Machine-learning estimates, not calculations

{"compound": "wurtzite AlN", "space_group": "P63mc", "system": "single I atom replacing N in the first coordination shell of the Zn-on-Al substitution", "method": "ML-estimated HSE06", "remark": "shallow levels aren't counted", "ε(+1/-1) referenced to the valence band edge [eV]": 4.92}
{"compound": "crystalline InGaZnO4, with Ga and Zn ordered in rows", "system": "nearest-neighbor pair of Ba substituting for Ga and a B_Zn substitution", "method": "ML-predicted HSE06", "remark": "shallow levels aren't counted", "(+1/0) level measured from the valence band maximum [eV]": 1.04}
{"compound": "wurtzite GaN", "space_group": "P63mc", "system": "nearest-neighbour pair of the C_i defect and O occupying one N site", "method": "ML-HSE06", "remark": "shallow levels aren't counted", "+1/0 ionization level above the VBM [eV]": 2.09}
{"compound": "rutile GeO2", "system": "Li on Ge's site next to Sc on Ge's site", "method": "ML-predicted HSE06", "remark": "shallow levels aren't counted", "location of ε(-3/-4) above the valence band edge [eV]": 2.54}